Values estimated by a neural network for real and hypothetical materials (not calculations).

ML-r2SCAN with HSE06's shift predicts that amorphous Si97Zr3 oxynitride with 52% N (remark: a learned potential made the glass; this method failed a lab check) has a predicted Tauc-plot optical bandgap of 4.18 eV. ML-r2SCAN with HSE06's shift predicts that melt-quenched amorphous aluminum barium oxynitride (Al₀.₅₈Ba₀.₄₂O₁.₀₀₃N₀.₁₉₁) (remark: a learned potential made the glass; this method failed a lab check) has a predicted Tauc-plot optical bandgap of 3.93 eV. ML-r2SCAN with HSE06's shift gives melt-quenched amorphous hafnium silicon aluminum oxynitride (Hf₀.₅₉Si₀.₂₄Al₀.₁₇O₁.₃₆₉N₀.₃₆₄) (remark: a learned potential made the glass; this method failed a lab check) a predicted Tauc-plot optical bandgap of 4.32 eV. ML-r2SCAN with HSE06's shift predicts that melt-quenched amorphous Ge₀.₄₇S₀.₄₂Ga₀.₁₁ (remark: a learned potential made the glass; this method failed a lab check) has a predicted Tauc-plot optical bandgap of 0.76 eV. ML-r2SCAN with HSE06's shift gives melt-quenched amorphous Se₀.₃₃S₀.₃₂Y₀.₂₆Te₀.₀₉ (remark: a learned potential made the glass; this method failed a lab check) a predicted Tauc-plot optical bandgap of 1.74 eV. ML-r2SCAN with HSE06's shift gives melt-quenched amorphous Te₀.₄Se₀.₃₉As₀.₂₁ (remark: a learned potential made the glass; this method failed a lab check) a predicted Tauc-plot optical bandgap of 0.87 eV. ML-r2SCAN with HSE06's shift predicts that melt-quenched amorphous Te₀.₈₃Sb₀.₁Se₀.₀₇ (remark: a learned potential made the glass; this method failed a lab check) has a predicted Tauc-plot optical bandgap of 0.49 eV. ML-r2SCAN with HSE06's shift predicts that melt-quenched amorphous HfSiOx (Hf:Si = 86:14) (remark: a learned potential made the glass; this method failed a lab check) has a predicted Tauc-plot optical bandgap of 5.60 eV. ML-r2SCAN with HSE06's shift gives melt-quenched amorphous Si₀.₆₇Al₀.₂₅Hf₀.₀₈O₁.₈₈ (remark: a learned potential made the glass; this method failed a lab check) a predicted Tauc-plot optical bandgap of 6.42 eV. ML-r2SCAN with HSE06's shift gives melt-quenched amorphous S₀.₅Ge₀.₃₂Si₀.₁₈ (remark: a learned potential made the glass; this method failed a lab check) a predicted Tauc-plot optical bandgap of 1.23 eV. ML-r2SCAN with HSE06's shift predicts that melt-quenched amorphous Se₀.₄₁Ge₀.₃Sb₀.₁₇Te₀.₁₂ (remark: a learned potential made the glass; this method failed a lab check) has a predicted Tauc-plot optical bandgap of 0.83 eV. ML-r2SCAN with HSE06's shift predicts that melt-quenched amorphous Sn₀.₅₈Al₀.₄₂O₁.₇₉ (remark: a learned potential made the glass; this method failed a lab check) has a predicted Tauc-plot optical bandgap of 2.92 eV. ML-r2SCAN with HSE06's shift gives melt-quenched amorphous Se₀.₄₆S₀.₃₈Sb₀.₁₆ (remark: a learned potential made the glass; this method failed a lab check) a predicted Tauc-plot optical bandgap of 1.46 eV. ML-r2SCAN with HSE06's shift gives melt-quenched amorphous Si₀.₇₉Y₀.₂₁Ox (remark: a learned potential made the glass; this method failed a lab check) a predicted Tauc-plot optical bandgap of 6.65 eV. ML-r2SCAN with HSE06's shift gives melt-quenched amorphous Sn₀.₉Hf₀.₀₅Y₀.₀₅Ox (remark: a learned potential made the glass; this method failed a lab check) a predicted Tauc-plot optical bandgap of 2.43 eV. ML-r2SCAN with HSE06's shift predicts that melt-quenched amorphous Se₀.₅₅Al₀.₂₄Ag₀.₁₁S₀.₁ (remark: a learned potential made the glass; this method failed a lab check) has a predicted Tauc-plot optical bandgap of 1.71 eV.